Neural-network predictions for real and hypothetical materials (not calculations):

Rb7InBr4F4 (R3m) by ML-r²SCAN → estimated band gap E_g 4.09 eV
DyHS (P63/mmc) by ML-HSE06 (remark: 4f levels left out) → estimated band gap E_g 2.82 eV